| crystal | method | electron barrier [eV] |
|---|---|---|
| Nb(110) on ZrO2-ended BaZrO3(001) (cubic perovskite structure) | ML-r2SCAN+rVV10 with HSE06 band edges | 0.9 |
| Sr₂TiO₄(001) (K2NiF4 structure)/Rh(001) interface | ML-r2SCAN+rVV10 with HSE06 band edges | 0.8 |
| Ca-terminated CaZrO₃(010) (orthorhombic perovskite structure)/Pt(001) interface | ML-r2SCAN+rVV10 with HSE06 band edges | 2.5 |
| Ag(111) on V2O5(001) (shcherbinaite structure) | ML-r2SCAN+rVV10 with HSE06 band edges | 0.5 |